# Properties predicted by machine learning (not simulated directly)

According to ML-r²SCAN+rVV10, CsLi2Sb [Pmmn] has an electron effective mass m* of 0.3 m_e. According to an ML model of a learned potential, amorphous Si97Al3 oxide has a density of 2.2 g/cm3.